{"compound": "AlAs1−xPx (x = 0.0625)/Si1−xGex (x = 0.59375) heterostructure grown on GaAs(110)", "method": "ML-HSE06 with spin–orbit coupling", "estimated band gap of AlAs0.9375P0.0625 [eV]": 1.97}
{"compound": "AlAs0.75Sb0.25/Hg0.5Cd0.5Se on GaSb(001)", "method": "ML-HSE06 with spin–orbit coupling", "estimated band gap of AlAs0.75Sb0.25 [eV]": 1.12}
{"compound": "Al0.125Ga0.875As0.5Sb0.5/In0.8125Al0.1875As0.9375Sb0.0625 heterostructure grown on InAs(001)", "method": "ML-HSE06 with spin–orbit coupling", "estimated band gap of Al0.125Ga0.875As0.5Sb0.5 [eV]": 0.463}
{"compound": "ZnxCd1−xSe (x = 0.375)/Hg0.4375Zn0.5625Se0.8125Te0.1875 heterostructure grown on GaAs(001)", "method": "ML-HSE06 with spin–orbit coupling", "estimated band gap of Zn0.375Cd0.625Se [eV]": 1.57}
{"compound": "ZnxCd1−xS (x = 0.625)/Si1−xGex (x = 0.1875) heterostructure grown on Si0.75Ge0.25(001)", "method": "ML-HSE06 with spin–orbit coupling", "estimated band gap of Zn0.625Cd0.375S [eV]": 2.54}
{"compound": "In0.5Al0.4375Ga0.0625As/CdS1−xSex (x = 0.875) heterostructure grown on In0.625Al0.375As(001)", "method": "ML-HSE06 with spin–orbit coupling", "estimated band gap of In0.5Al0.4375Ga0.0625As [eV]": 1.25}
{"compound": "In0.9375Ga0.0625As0.1875P0.8125/In0.5Ga0.5As0.1875P0.8125 heterostructure grown on InP(001)", "method": "ML-HSE06 with spin–orbit coupling", "estimated band gap of In0.9375Ga0.0625As0.1875P0.8125 [eV]": 1.18}
{"compound": "AlAs1−xSbx (x = 0.5)/In0.125Al0.25Ga0.625As0.125Sb0.875 heterostructure grown on GaSb(001)", "method": "ML-HSE06 with spin–orbit coupling", "estimated band gap of AlAs0.5Sb0.5 [eV]": 1.31}
{"compound": "GaAs1−xSbx (x = 0.0625)/AlxGa1−xAs (x = 0.9375) heterostructure grown on InP(001)", "method": "ML-HSE06 with spin–orbit coupling", "estimated band gap of GaAs0.9375Sb0.0625 [eV]": 0.58}
{"compound": "AlAs1−xSbx (x = 0.625)/InxAl1−xAs (x = 0.8125) heterostructure grown on InP(110)", "method": "ML-HSE06 with spin–orbit coupling", "estimated band gap of AlAs0.375Sb0.625 [eV]": 1.28}
{"compound": "InxGa1−xSb (x = 0.0625)/AlxGa1−xSb (x = 0.375) heterostructure grown on InP(110)", "method": "ML-HSE06 with spin–orbit coupling", "estimated band gap of In0.0625Ga0.9375Sb [eV]": 0.472}
{"compound": "In0.375Ga0.625As0.5Sb0.5/AlP1−xSbx (x = 0.9375) heterostructure grown on In0.5Ga0.5Sb(001)", "method": "ML-HSE06 with spin–orbit coupling", "estimated band gap of In0.375Ga0.625As0.5Sb0.5 [eV]": 0.119}
{"compound": "GaAs1−xSbx (x = 0.5625)/InP heterostructure grown on GaAs0.125Sb0.875(001)", "method": "ML-HSE06 with spin–orbit coupling", "estimated band gap of GaAs0.4375Sb0.5625 [eV]": 0.410}
{"compound": "InxGa1−xAs (x = 0.875)/AlP heterostructure grown on AlAs0.4375P0.5625(001)", "method": "ML-HSE06 with spin–orbit coupling", "estimated band gap of In0.875Ga0.125As [eV]": 0.386}
{"compound": "In0.4375Al0.5Ga0.0625P/AlP heterostructure grown on AlAs0.6Sb0.4(001)", "method": "ML-HSE06 with spin–orbit coupling", "estimated band gap of In0.4375Al0.5Ga0.0625P [eV]": 1.75}
{"compound": "In0.125Al0.8125Ga0.0625As0.0625P0.9375/Si1−xGex (x = 0.34375) heterostructure grown on GaAs(001)", "method": "ML-HSE06 with spin–orbit coupling", "estimated band gap of In0.125Al0.8125Ga0.0625As0.0625P0.9375 [eV]": 1.88}